Output of a DFT surrogate for real and hypothetical materials (not first-principles results).

Sr3PtTe4 (C2/m), (10-1) surface by ML-r2SCAN+rVV10 -> surface energy 0.43 J/m²